compound & symmetry & system & functional & remark & result \\
\hline
TiPdF$_6$(0001) surface & #148 & from the bulk band edges & ML-DFT-HSE06 & - & ionisation energy 9.81 eV \\
aluminum molybdate (Al$_2$Mo$_3$O$_{12}$) & #60 & hydrogen interstitial defect & ML-r²SCAN with HSE06 band edges & further charges may be stable & (+/0) defect level above the top of the valence band 3.77 eV \\